ML-r2SCAN gives Mo₂N₇Sr₅ [Imma] a hole mass of 5 m_e.
ML-r2SCAN gives GaNbB2O6 [P1] a hole mass of 2.0 m_e.
ML-r2SCAN+rVV10 predicts that CsLiPu₂S₄ [Cmcm] has a hole mass of 2.3 m_e.
ML-r2SCAN+U predicts that O₄TaW [I4₁md] has a hole mass of 1.9 m_e.